These calculated values have been blurred a little, so none is exact

## ferroelectric orthorhombic HfO2, Ta_Hf-Y_Hf complex
approximate HSE06 results
remark: some electrons of Ta_Hf–Y_Hf(-3) may be the host's own
association energy for Ta_Hf(-2) + Y_Hf(-1) → Ta_Hf–Y_Hf(-3): 0.1 eV

## wurtzite GaN (space group P63mc), C_N-Li_Ga complex
approximate HSE06 results
remark: C_N–Li_Ga can rearrange into a lower defect
E_B (neutral): 1.11 eV

## α-Al2O3, H atom at an interstitial site beside Si substituting for Al
approximate HSE06 results
energy gain upon Si_Al(0) + H_i(-1) → Si_Al–H_i(-1): 1.57 eV